compound, space group, theory, estimated VBM–CBM gap [eV]
Hf3Ta6TiSi4N6, P3m1, ML-r²SCAN, 0.00